ML-HSE06 with spin–orbit coupling gives Hg₀.₁₈₇₅Zn₀.₈₁₂₅S₀.₈₁₂₅Te₀.₁₈₇₅/Al₀.₃₇₅Ga₀.₆₂₅As₀.₇₅Sb₀.₂₅, (110) orientation, at the in-plane lattice constant of GaAs (remark: this method failed a lab check) a valence band offset of Hg₀.₁₈₇₅Zn₀.₈₁₂₅S₀.₈₁₂₅Te₀.₁₈₇₅ with respect to Al₀.₃₇₅Ga₀.₆₂₅As₀.₇₅Sb₀.₂₅ of -1.0 eV.

an ML model of a dielectric-dependent hybrid with spin–orbit coupling gives sodium tantalate/potassium niobate, (001) orientation, at the in-plane lattice constant of SrTiO₃ (remark: this method failed a lab check) a conduction band offset of KNbO₃ with respect to NaTaO₃ of -1.2 eV.

ML-r2SCAN+rVV10 predicts that cubic Na₂Se (sodium selenide) in Fm3̄m has a mh* of 2.5 mₑ.

ML-HSE gives NiRh2Se2 in Ibam an estimated electronic band gap of 0.0 eV.

ML-r²SCAN predicts that cubic intermetallic BaIr₁₃ in Fm3̄c has a shear modulus of 151 GPa.

ML-r2SCAN and r2SCAN+rVV10 gives monoclinic Ba₂Hf₃S₈ (barium hafnium sulfide) in C2/m a static dielectric constant κ of 17.

ML-r2SCAN+rVV10 with HSE06 band edges predicts that boron phosphide (110) (F4̄3m) with a ScRh₃ (110) (Pm3̄m) overlayer (remark: this method failed a lab check) has an n-type Schottky barrier height of 1.3 eV.

ML-r²SCAN gives gallium nitride (0001̄) contacted by copper(II) sulfide an interfacial energy per unit area (γ_int) of 1.4 J/m^2.

ML-r²SCAN predicts that Y2Pt6Sb3 in P-62m has an estimated electronic band gap of 0.0 eV.

ML-r²SCAN gives the (10-14) surface of NaTaF6 in R-3 (from the bulk band edges) an ionization potential of 10.7 eV.

ML-r2SCAN+rVV10 gives orthorhombic La₉Co₂As₃C₅ in Cmcm an E_form of -0.7 eV atom⁻¹.

ML-HSE predicts that the point defect As_S in tetragonal CoGa₂AsS₂ in I4̄m2 (remark: further charges may be stable) has an acceptor level (0/-) above Ev of 0.5 eV.

an ML model of a learned potential gives Sc₀.₄₇Si₀.₂₈Mg₀.₂₅O₁.₅₂ glass a mass per unit volume of 3.2 g/cm³.

ML-r2SCAN with HSE06 band edges predicts that diamond (111) contacted by PtSn₂ (remark: this method failed a lab check) has an n-type Schottky barrier height of 4.1 eV.

ML-r²SCAN predicts that AlHTe in I212121 has an estimated electronic band gap of 2.4 eV.

ML-r²SCAN predicts that tetragonal intermetallic Mo₂BaCs in P4/mmm has a plasma frequency ωp of 2.9 eV.

ML-r2SCAN+rVV10 predicts that Ba₄As₂O (001) (I4/mmm) on top of cesium hexachloroplatinate (110) (Fm3̄m) (remark: this method failed a lab check) has a work of separation W_sep of 0.6 J/m^2.

ML-r2SCAN+rVV10 gives Cu(001) on ZrSi(210) (FeB structure) (remark: this method failed a lab check) a work of separation W_sep of 3.0 J/m^2.

ML-r²SCAN gives amorphous W86Mo14 oxide (remark: a learned potential made the glass) an ε(0) of 12.

ML-r2SCAN+rVV10 predicts that tetragonal Th₄NpS₁₀ (thorium neptunium sulfide) in I4/m (temperature: 300) has a κL (avg., isotopically pure, 300 K, r2SCAN-BTE) of 4 W m-1 K-1.

ML-r2SCAN+rVV10 with HSE06 band edges gives platinum(II) sulfide (110) (P4₂/mmc) with a platinum (111) (Fm3̄m) overlayer (remark: this method failed a lab check) an n-type Schottky barrier height of 0.8 eV.

ML-r2SCAN on a learned potential's paths gives Fe vacancy diffusion in cubic Fe in Im3̄m (path: the easiest) a barrier height for migration of 0.6 eV.

ML-r2SCAN and r2SCAN+rVV10 predicts that Sr2PCl2 in C2/m has a high-frequency dielectric constant of 4.0.

ML-r2SCAN+rVV10 predicts that SnF₃ (100) (Fm3̄m) on top of thulium nitride (100) (Fm3̄m) (remark: this method failed a lab check) has a work of separation W_sep of 1.1 J/m^2.

ML-HSE06 with spin–orbit coupling gives In₀.₁₈₇₅Al₀.₁₈₇₅Ga₀.₆₂₅Sb/Hg₀.₂₅Zn₀.₁₂₅Mg₀.₆₂₅Se, (110) orientation, at the in-plane lattice constant of GaSb (remark: this method failed a lab check) a conduction band offset of Hg₀.₂₅Zn₀.₁₂₅Mg₀.₆₂₅Se with respect to In₀.₁₈₇₅Al₀.₁₈₇₅Ga₀.₆₂₅Sb of -0.6 eV.

ML-r2SCAN+rVV10 with HSE06 band edges predicts that the yttrium phosphate (100) (zircon type)–chromium (110) interface has an n-type Schottky barrier height of 3.3 eV.

ML-r2SCAN+rVV10 predicts that monoclinic BiIrTe (bismuth iridium telluride) in P2₁/c has a plasma frequency ωp of 1.4 eV.

ML-r2SCAN+rVV10 gives amorphous As19Ge33Se48 (remark: a learned potential made the glass) an elastic modulus of 24 GPa.

ML-HSE predicts that the (001) surface plane of orthorhombic Cs₃AsO₄ in Pnma (from the bulk band edges) has an ionization potential of 4.9 eV.

ML-r²SCAN predicts that rhombohedral Rb₂U₃ZrO₁₂ (rubidium uranium zirconium oxide) in R3̄m has a r2SCAN high-frequency relative permittivity of 3.9.

ML-r2SCAN+rVV10 with HSE06 band edges predicts that gold (111)/1L gallium selenide (remark: this method failed a lab check) has an n-type Schottky barrier height of 1.0 eV.

ML-r²SCAN predicts that tetragonal intermetallic Hf₂Ag in I4/mmm has a bulk resistivity at room temperature of 19 uOhm cm.